crystal & method & minimum interfacial distance [Å] \\
\hline
F-43m GaAs(110) on Pnnm Bi2O2S(021) & ML-r2SCAN+rVV10 & 1.91 \\
P63/mmc VP(10-10) on 4H SiC(11-20) & ML-r2SCAN+rVV10 & 1.87 \\
film of PtSe2(0001) on SrPd5(10-10), lattice match 2 & ML-r2SCAN+rVV10 & 2.37 \\
Fd-3m CoAl2O4(110) on P63mc ZnO(11-20) & ML-r2SCAN+rVV10 & 1.85 \\
film of Na3OCl(110) on cubic GeTe(110) & ML-r2SCAN+rVV10 & 2.20 \\
film of hexagonal C(0001) on Li2Te(111) & ML-r2SCAN+rVV10 & 2.92 \\
film of Ni2Si(100) on Lu2Si2O7(110) & ML-r2SCAN+rVV10 & 1.88 \\
film of Al(100) on GeC(100) (Fm-3m) & ML-r2SCAN+rVV10 & 2.08 \\
film of PdCoO2(0001) on LiTl(111) & ML-r2SCAN+rVV10 & 2.28 \\
film of TaO2(100) on Cu(100), lattice match 4 & ML-r2SCAN+rVV10 & 1.97 \\
film of TaNi2(110) on CaF2(111), lattice match 3 & ML-r2SCAN+rVV10 & 2.09 \\
film of Sn(100) on cubic SrZrO3(100) & ML-r2SCAN+rVV10 & 2.25 \\
Pm-3m Na3OCl(100) on P4/nmm SnO(001) & ML-r2SCAN+rVV10 & 3.01 \\
film of Ag2F(10-10) on SnO2(100) & ML-r2SCAN+rVV10 & 2.07 \\
film of FePd(101) on CaO(100) & ML-r2SCAN+rVV10 & 2.13 \\
film of BaZrO3(110) on Ag(110), lattice match 2 & ML-r2SCAN+rVV10 & 2.25 \\
Pm-3m ScPd3(100) on R-3m B6O(10-11), fit 2 & ML-r2SCAN+rVV10 & 2.10 \\
Cmcm YSi(001) on Fd-3m LiGa(110) & ML-r2SCAN+rVV10 & 2.48 \\
F-43m InSb(110) on Fd-3m Mg2GeO4(111) & ML-r2SCAN+rVV10 & 2.07 \\
film of Pb2OClF(001) on CdTe(110) & ML-r2SCAN+rVV10 & 2.32 \\
R-3m Ge4As2Te7(0001) on F-43m LiZnN(110) & ML-r2SCAN+rVV10 & 2.65 \\
film of rhombohedral CuAlO2(01-12) on CoAl2O4(110) & ML-r2SCAN+rVV10 & 1.80 \\
I4/mmm WSi2(001) on Pnma TiB(101) & ML-r2SCAN+rVV10 & 2.04 \\
film of Ti5Si3(0001) on TiC(100) & ML-r2SCAN+rVV10 & 2.01 \\